Calculated results with some random noise added

alpha-quartz GeO2 (P3121, #152), Hf–N complex (Hf_Ge–N_O) | approximate HSE06 | binding energy (positive if they attract) (between neutral defects) -0.5 eV
zinc blende GaP, O–Si complex (O_P–Si_Ga) | approximate HSE06 | binding energy (positive if they attract) (O_P(+1) + Si_Ga(+1) → O_P–Si_Ga(+2)) -0.23 eV
HfZrO4 (Pc, #7), La–La complex (La_Zr–La_Zr), ordered arrangement of the alloy atoms | approximate HSE06 (remark: La_Zr–La_Zr(0) has rearranged away from the named sites; the host may rearrange around La_Zr–La_Zr(0)) | binding energy (positive if they attract) (La_Zr(0) + La_Zr(0) → La_Zr–La_Zr(0)) 0.69 eV
monoclinic HfO2 (P21/c, #14), In–Mg complex (In_Hf–Mg_Hf) | approximate HSE06 | binding energy (positive if they attract) (In_Hf(-1) + Mg_Hf(-2) → In_Hf–Mg_Hf(-3)) -0.45 eV
hafnon (HfSiO4), La–N complex (La_Hf–N_O) | approximate HSE06 (remark: La_Hf–N_O(+4) may not be converged; the host may rearrange around La_Hf–N_O(+4); N_O(+5) may not be converged; the host may rearrange around N_O(+5)) | binding energy (positive if they attract) (Fermi level at the valence band's top) 1.19 eV
α-quartz SiO2 (P3221), Al on Si's site next to Al on Si's site | approximate HSE06 | binding energy (positive if they attract) (Al_Si(-1) + Al_Si(-1) → Al_Si–Al_Si(-2)) -1.41 eV
rhombohedral LaAlO3, Si–vacancy complex (Si_Al–v_La) | approximate HSE06 (remark: the host may rearrange around Si_Al–v_La(0)) | binding energy (positive if they attract) (Si_Al(+1) + v_La(-1) → Si_Al–v_La(0)) 0.23 eV
4H-SiC, B–O complex (B_Si–O_i) | approximate HSE06 (remark: B_Si–O_i(+1) can rearrange into a lower defect; B_Si–O_i can rearrange into a lower defect) | binding energy (positive if they attract) (B_Si(0) + O_i(+1) → B_Si–O_i(+1)) 2.54 eV
beta-Ga2O3, C–N complex (C_O–N_O) | approximate HSE06 (remark: the host may rearrange around C_O(+2)) | binding energy (positive if they attract) (C_O(+2) + N_O(-1) → C_O–N_O(+1)) 2.58 eV
InGaZnO4 (P2/m, #10), N–W complex (N_O–W_In), ordered arrangement of the alloy atoms | approximate HSE06 | binding energy (positive if they attract) (Fermi level at the conduction band's bottom) 1.11 eV
α-GaN, vacancy–H complex (v_Ga–H_i) | approximate HSE06 | binding energy (positive if they attract) (v_Ga(0) + H_i(+1) → v_Ga–H_i(+1)) 2.21 eV
diamond cubic Si, C–Pt complex (C_Si–Pt_Si) | approximate HSE06 | binding energy (positive if they attract) (C_Si(0) + Pt_Si(-1) → C_Si–Pt_Si(-1)) 0.47 eV
periclase (MgO), F–N complex (F_O–N_O) | approximate HSE06 (remark: F_O–N_O(+4) may not be converged; N_O(+4) may not be converged) | binding energy (positive if they attract) (Fermi level at the valence band's top) -1.09 eV
cubic InP (F-43m, #216), P–Se complex (P_In–Se_P) | approximate HSE06 | binding energy (positive if they attract) (between neutral defects) 0.95 eV
wurtzite AlN (P63mc, #186), Ge–Li complex (Ge_Al–Li_Al) | approximate HSE06 | binding energy (positive if they attract) (Fermi level at the valence band's top) -0.06 eV
bixbyite In2O3 (Ia-3, #206), Ge–Mo complex (Ge_In–Mo_In) | approximate HSE06 | binding energy (positive if they attract) (Ge_In(+1) + Mo_In(+2) → Ge_In–Mo_In(+3)) -0.5 eV